Rough figures, taken from calculations and perturbed at random.

Approximate HSE06 puts the pair binding energy (neutral defects, energy cost of separating the pair) for the complex formed by a La atom occupying a Zr lattice site and a La atom occupying a Zr lattice site (La_Zr–La_Zr) in zircon (ZrSiO₄) at about 0.1 eV.
In this work, the pair binding energy (neutral defects, energy cost of separating the pair) for the complex formed by a Si atom occupying a Ga lattice site and a Be atom occupying a Ga lattice site (Si_Ga–Be_Ga) in cubic GaAs at the approximate HSE06 level is about 1.87 eV.
The short answer is that the approximate HSE06 pair binding energy (neutral defects, energy cost of separating the pair) for Ca on Y's site next to Zr on Y's site in cubic Y2O3 (Ia-3) is 4.8 eV.
We report the approximate HSE06 pair binding energy (neutral defects, energy cost of separating the pair) for the complex formed by a Te atom occupying an As lattice site and a Te atom occupying an As lattice site (Te_As–Te_As) in zincblende AlAs (F4̄3m) (remark: the host may rearrange around Te_As–Te_As(0)) as -0.26 eV.
Applied to the complex formed by an interstitial H atom and a La atom occupying an Al lattice site (Hᵢ–La_Al) in alpha-Al₂O₃ (R3̄c), approximate HSE06 gives the pair binding energy (neutral defects, energy cost of separating the pair) as -0.35 eV.
Within approximate HSE06, the pair binding energy (neutral defects, energy cost of separating the pair) for an oxygen–indium divacancy (Vac_O–Vac_In) in InGaZnO₄ (P2/m, ordered arrangement of the alloy atoms) (remark: the host may rearrange around v_In(0)) comes to 4.35 eV.
Entry for Be on B's site next to Si on B's site in cubic BAs (F-43m): approximate HSE06 pair binding energy (neutral defects, energy cost of separating the pair) = 2.34 eV.
For the pair binding energy (neutral defects, energy cost of separating the pair) for the complex formed by a Ga vacancy defect and a Sn atom occupying a Ga lattice site (Vac_Ga–Sn_Ga) in monoclinic Ga₂O₃ (remark: Sn_Ga–v_Ga can rearrange into a lower defect; v_Ga can rearrange into a lower defect), the approximate HSE06 value is about 3.60 eV.
Question: For the complex formed by an interstitial H atom and a W vacancy defect (Hᵢ–Vac_W) in 2H-WSe₂, what is the pair binding energy (neutral defects, energy cost of separating the pair) in approximate HSE06? Answer: about 2.25 eV.
Here the pair binding energy (neutral defects, energy cost of separating the pair) for As on Ge's site next to interstitial F in diamond-cubic Ge (Fd-3m) is given by approximate HSE06 as 1.37 eV.
Result for the complex formed by a Cl atom occupying an O lattice site and a C atom occupying an Al lattice site (Cl_O–C_Al) in corundum (Al₂O₃) (remark: C_Al–Cl_O can rearrange into a lower defect), approximate HSE06 level, pair binding energy (neutral defects, energy cost of separating the pair): 4.87 eV.
The entry for the complex formed by an O vacancy defect and a F atom occupying an O lattice site (Vac_O–F_O) in rhombohedral perovskite LaAlO₃ records the approximate HSE06 pair binding energy (neutral defects, energy cost of separating the pair) as about -0.08 eV.
For the complex formed by a Ti atom occupying a Mo lattice site and a F atom occupying a S lattice site (Ti_Mo–F_S) in 2H-MoS₂, the pair binding energy (neutral defects, energy cost of separating the pair) expected from approximate HSE06 is about 1.26 eV.
Note on the complex formed by a Ga vacancy defect and a F atom occupying a N lattice site (Vac_Ga–F_N) in alpha-GaN: pair binding energy (neutral defects, energy cost of separating the pair) with approximate HSE06 is 5.50 eV.
In the approximate HSE06 description of the complex formed by a substitutional Te dopant and a substitutional S dopant (Te_Si–S_Si) in diamond cubic Si (Fd3̄m), the pair binding energy (neutral defects, energy cost of separating the pair) is 1.32 eV.
The approximate HSE06 result for the pair binding energy (neutral defects, energy cost of separating the pair) of Ga on Si's site next to Ge on Si's site in alpha-quartz SiO2 (P3221) is 0.02 eV.
For the complex formed by an interstitial N atom and a Cl atom occupying a C lattice site (Nᵢ–Cl_C) in 4H-SiC (remark: N_i can rearrange into a lower defect), we find the approximate HSE06 pair binding energy (neutral defects, energy cost of separating the pair) to be about 4.09 eV.
The value we adopt for the approximate HSE06 pair binding energy (neutral defects, energy cost of separating the pair) of the complex formed by a Zn atom occupying an Al lattice site and a Be atom occupying an Al lattice site (Zn_Al–Be_Al) in wurtzite AlN is 0.57 eV.
